README: all listed values are machine-learned estimates of what the stated method would give and should not be cited as calculations or measurements. Some random noise has been added.

ML-predicted HSE06 hybrid DFT puts the E_bind (energy cost of separating the pair) for neutral pair from neutral constituents for interstitial Ni next to interstitial Zn in wurtzite GaN (P63mc) at about 1.90 eV.
The stepwise interstitial binding energy for one ruthenium atom in an interstitial position bound to a monovacancy with four C substituted in its first shell in diamond-cubic Ge (Fd-3m) (remark: all defects neutral), according to ML-predicted HSE06 hybrid DFT, is about 2.63 eV.
In the case of a defect pair of N at a substitutional site and a H interstitial defect (N_Ge–Hᵢ) in diamond-cubic germanium (Fd3̄m), the complex binding energy for neutral pair from neutral constituents (energy released on pairing) from ML-predicted HSE06 hybrid DFT is 2.53 eV.
The ML-predicted r2SCAN meta-GGA prediction for the film-substrate work of separation (including relaxation, with the impurity remaining on the surface where it is more stable) of TiN (001) deposited over 8.0 atoms/nm² of carbon on MgTiO3 (10-14) (ilmenite type) (remark: not checked against measurements) is 0.7 J/m².
The ML-predicted HSE06 hybrid DFT result for the stepwise interstitial binding energy of Si (silicon) containing one fluorine atom in an interstitial position attached to a monovacancy with two Sb substituted in its first shell (remark: all defects neutral) is 2.3 eV.
At the ML-predicted r2SCAN meta-GGA level, the best-site segregation energy (interface minus semiconductor interior) for the Ir2Si/Ge (110) interface with an interstitial silver atom (remark: an idealized interface) is -2.5 eV.
The ML-predicted HSE06 hybrid DFT data give the binding energy (positive if they attract) (between neutral defects) for the Hf_{Si}–Hf_{i} pair in zinc-blende Si0.5Ge0.5 (alloy with ordered site occupancy) as 1.47 eV.
The binding energy (positive if they attract) (between neutral defects) that ML-predicted HSE06 hybrid DFT assigns to $\mathrm{Fe_{Si}}$-$\mathrm{Pd_{Si}}$ in zinc-blende SiGe (ordered arrangement of the alloy atoms) is 0.2 eV.
The binding energy (positive if they attract) (between neutral defects) for the (As(O) + Ge(Zn)) complex in B4 zinc monoxide, according to ML-predicted HSE06 hybrid DFT, is 2.2 eV.
For Cu3Au (111) bonded to MgO (001) (rock salt type) with oxygen at 3.0 atoms per nm² in between (remark: not checked against measurements), we find the ML-predicted r2SCAN meta-GGA work of adhesion (energy per area to part the interface into relaxed surfaces, leaving the impurity where the energy is lower) to be 0.9 J/m².
Result for substitutional boron sitting between the Cr3Ga film and the Si (111) surface (remark: an idealized interface), ML-predicted r2SCAN meta-GGA level, bulk-to-interface transfer energy (dopant energy at the best interface site minus that in the semiconductor): -1.2 eV.
Result for the Co (0001)-on-Y2SiO5 (-111) (X2 oxyorthosilicate type) interface carrying boron at a coverage of 0.62 ML (remark: this method failed a lab check: a work of adhesion's change between two substrates), ML-predicted r2SCAN+rVV10 level, relaxed separation work: 1.24 J/m².
With the ML-predicted r2SCAN+rVV10 functional, the work of separation (relaxed, with the impurity staying on whichever surface gives the lower energy) for Pt (111) on SnO2 (101) (rutile type) with 10.1 atoms/nm² of oxygen where the two meet (remark: this method failed a lab check: a work of adhesion's change between two substrates) works out to 1.4 J/m².
With the ML-predicted r2SCAN meta-GGA functional, the dopant segregation energy (best interface site relative to the semiconductor interior, negative if the interface is preferred) for cobalt at an interstitial site in the interfacial region of WGe2/Si (110) (remark: an idealized interface) works out to about -2.1 eV.
Turning to the complex formed when interstitial sulfur joins a vacancy with three C on neighbouring lattice sites in diamond-cubic germanium (Fd-3m), the ML-predicted HSE06 hybrid DFT trapping energy (energy released when the neutral cluster binds one more neutral interstitial) amounts to 3.86 eV.
Estimated work of separation (relaxed separated slabs minus the joined interface, per unit area, with the impurity on its preferred side) for the TiAl (101)-on-BeAl2O4 (101) (olivine type) interface carrying 7.1 zirconium atoms per square nanometre (remark: not checked against measurements) (ML-predicted r2SCAN meta-GGA): about 1.8 J/m².
